These calculated values have been blurred a little, so none is exact

HfO2 (hafnium oxide) (Pca2_1, no. 29), H–vacancy defect pair (H_i–Va_O) by approximate HSE06 (remark: the atom fills the vacancy) → trap level Et − Ev (+1/−1) 4.77 eV
monoclinic ZrO2 (P21/c), Si on Zr's site next to Y on Zr's site by approximate HSE06 (remark: some electrons of Si_Zr–Y_Zr(-3) may be the host's own) → trap level Et − Ev (−1/−3) 4.79 eV
wurtzite AlN (P6_3mc, no. 186), Ca–B defect pair (CaAl–BAl) by approximate HSE06 → trap level Et − Ev (0/−1) 1.84 eV